Surrogate-model predictions

crystal  theory  work of separation [J m⁻²]
P4/mmm Sr2Nb5O9(001) on Fm-3m Rh(100)  ML-predicted r2SCAN+rVV10  2.2
Fm-3m lanthanum antimonide (100) on P6/mmm zirconium diboride (0001)  ML-predicted r2SCAN+rVV10  2.26